Machine-learned estimates follow: all values approximate what the named method would give, and none is a calculation or measurement. Some random noise has been added.

Property: segregation energy (negative when the best interface site is more stable than a site inside the semiconductor); system: As at a site normally held by Ge at the junction of Lu0.8Nb0.2O1.7 and Ge(001) (remark: an idealized interface; a learned potential made the glass); ML-r²SCAN value: -0.5 eV.
Evaluating the interface segregation energy (lowest-energy interface site minus semiconductor bulk site) for an extra S atom between lattice sites at the plane of contact between Hf5Ga3 and Si(001) (remark: an idealized interface) with ML-r²SCAN gives -2.9 eV.
Checked the ML-r²SCAN segregation energy (minimum dopant energy over interface sites minus its energy within the semiconductor) for the Mo_i defect at the interface of SiGe(110) with an overlayer of ZrPt3 (remark: an idealized interface) and got -1.15 eV.
Modelling a single N atom replacing Ge at the VNi2/Ge(001) interface (remark: an idealized interface) with ML-r²SCAN, one finds that the segregation energy (best interface site versus semiconductor bulk, negative values favour pile-up) is -1.9 eV.
The entry for an extra vanadium atom between lattice sites at the plane of contact between W5Si3 (W5Si3 type) and Si(111) (remark: an idealized interface) records the ML-r²SCAN segregation energy per dopant atom as -2.44 eV.
Our ML-r²SCAN estimate of the best-site segregation energy for an interstitial Zr atom at the interface of ZrGa on Si(110) (remark: an idealized interface) is -1.7 eV.
Method: ML-r²SCAN; property: segregation energy per atom (most stable interface position minus a position inside the semiconductor); structure: a single C atom replacing Si where Ca meets Si(111) (remark: an idealized interface); value: -0.3 eV.
According to ML-r²SCAN, the dopant segregation energy (best interface site relative to the semiconductor interior, negative if the interface is preferred) for an extra Ni atom between lattice sites at the interface between V3B2 and Si(111) (remark: an idealized interface) equals about -1.8 eV.
Applied to an interface between TiIr and Si(110) containing interstitial Na (remark: an idealized interface), ML-r²SCAN gives the segregation energy (dopant energy at the best interface site minus that inside the semiconductor) as -1.2 eV.
Within the ML-r²SCAN approximation, the segregation energy (final minus initial energy as the dopant leaves the semiconductor interior for the best interface site) for Te occupying one Ge site placed at the TiN-on-Ge(110) interface (remark: an idealized interface) takes the value about -2.8 eV.
For an interface between LaCu2 and Si(001) containing the Pt interstitial (remark: an idealized interface), the ML-r²SCAN dopant segregation energy (positive if the dopant prefers the semiconductor interior to every interface site) is -3.5 eV.
At the ML-r²SCAN level, the interfacial dopant segregation energy for the Mg-on-Ge substitution at the Ge(110) face beneath a layer of TiSi (remark: an idealized interface) is -1.16 eV.
ML-r²SCAN puts the bulk-to-interface transfer energy (dopant energy at the best interface site minus that in the semiconductor) for a single Pt interstitial at the interface between BaGe6 and Si(001) (remark: an idealized interface) at -3.0 eV.
The ML-r²SCAN functional places the dopant segregation energy (best interface site relative to the semiconductor interior, negative if the interface is preferred) for the Ga_Si substitutional defect at the Si(111) face beneath a layer of Ca (fcc) (remark: an idealized interface) at -0.7 eV.
